Estimates for ideal, clean interfaces

ML-estimated r2SCAN+rVV10 gives ZrMo$_2$O$_8$(001) deposited on BaO(100) an ideal work of separation of 0.59 J m⁻².

ML-estimated r2SCAN+rVV10 gives P63/mmc Co(0001) on P63/mmc Ti(10-11) an ideal work of separation of 5.05 J m⁻².

ML-estimated r2SCAN+rVV10 gives P213 PdGa(111) on P213 RhSi(111) an ideal work of separation of 3.87 J m⁻².

ML-estimated r2SCAN+rVV10 predicts that Fm-3m SrCl2(111) on R-3m Ba3P2O8(0001) has an ideal work of separation of 0.23 J m⁻².

ML-estimated r2SCAN+rVV10 gives YCu$_5$(11-21) deposited on TaAs$_2$(10-1) an ideal work of separation of 2.27 J m⁻².

ML-estimated r2SCAN+rVV10 predicts that TaMoN(001) deposited on ScPt(110) has an ideal work of separation of 1.81 J m⁻².

ML-estimated r2SCAN+rVV10 predicts that CoSn$_2$(110) deposited on SnF$_3$(100) (remark: this method failed a lab check: work of separation) has an ideal work of separation of 0.51 J m⁻².

ML-estimated r2SCAN+rVV10 predicts that Ta$_3$Al$_2$C(100) deposited on SiO$_2$(001) [P4$_1$2$_1$2] (remark: this method failed a lab check: work of separation) has an ideal work of separation of 2.69 J m⁻².

ML-estimated r2SCAN+rVV10 gives Pd(111) deposited on NiAl(110) an ideal work of separation of 4.12 J m⁻².

ML-estimated r2SCAN+rVV10 predicts that HgF$_2$(110) deposited on ZnF$_2$(100) has an ideal work of separation of 0.56 J m⁻².

ML-estimated r2SCAN+rVV10 predicts that Nb$_3$B$_2$(100) deposited on ScPt$_3$(100) has an ideal work of separation of 4.72 J m⁻².

ML-estimated r2SCAN+rVV10 gives MoO2(010) (P2_1/c) on a LiCoO2(0001) (R-3m) substrate (remark: this method failed a lab check: work of separation) an ideal work of separation of 1.14 J m⁻².

ML-estimated r2SCAN+rVV10 predicts that I41/amd YSi2(001) on I-42d ZnSnP2(100) (remark: this method failed a lab check: work of separation) has an ideal work of separation of 1.35 J m⁻².

ML-estimated r2SCAN+rVV10 gives α-W(110) deposited on Si(110) (remark: this method failed a lab check: work of separation) an ideal work of separation of 4.18 J m⁻².

ML-estimated r2SCAN+rVV10 predicts that Cu(100) deposited on Cr$_3$C$_2$(001) has an ideal work of separation of 3.79 J m⁻².

ML-estimated r2SCAN+rVV10 gives P4/nmm LaOF(001) on Pnma BaH2(100) an ideal work of separation of 1.16 J m⁻².

ML-estimated r2SCAN+rVV10 gives R-3c Zr3O(0001) on Im-3m Na(111) an ideal work of separation of 1.32 J m⁻².

ML-estimated r2SCAN+rVV10 gives YbIn(100) deposited on FeNi(101) an ideal work of separation of 2.63 J m⁻².

ML-estimated r2SCAN+rVV10 gives P63/mmc Os(0001) on P63/mmc Zr(10-11) an ideal work of separation of 5.2 J m⁻².

ML-estimated r2SCAN+rVV10 predicts that ZrRh$_3$(110) deposited on ScAs(100) has an ideal work of separation of 2.95 J m⁻².

ML-estimated r2SCAN+rVV10 predicts that Zr$_5$Te$_4$(100) deposited on LaRh$_2$(110) has an ideal work of separation of 1.92 J m⁻².

ML-estimated r2SCAN+rVV10 gives Re(0001) on a GaN(10−10) substrate (remark: this method failed its lab check) an ideal work of separation of 2.63 J m⁻².

ML-estimated r2SCAN+rVV10 gives YCu$_5$(11-21) deposited on MoC(10-10) an ideal work of separation of 3.97 J m⁻².

ML-estimated r2SCAN+rVV10 gives Zr(10-10) deposited on AuZn(110) an ideal work of separation of 3.23 J m⁻².